Neural-network predictions.

With ML-r2SCAN+rVV10, we obtain for TaAs<sub>2</sub>(100) [C2/m] on top of Ge(100) [Fd-3m] (remark: this method failed a lab check) a work of separation of 1.8 J/m².